According to ML-r2SCAN+rVV10, glassy Ag27Ge37S36 (remark: a learned potential made the glass) has a formation energy per atom (E_form) of -0.1 eV/atom.
At the ML-r2SCAN+rVV10 level, glassy Al0.87Si0.13O0.703N0.575 (remark: a learned potential made the glass) shows a formation energy per atom (E_form) of -2.3 eV/atom.
At the ML-r2SCAN+rVV10 level, glassy Si0.8Mg0.2O1.643N0.105 (remark: a learned potential made the glass) shows a formation energy per atom (E_form) of -2.8 eV/atom.
At the ML-r²SCAN level, glassy Ni77Ti17N6 (remark: a learned potential made the glass) shows a formation energy per atom (E_form) of -0.2 eV/atom.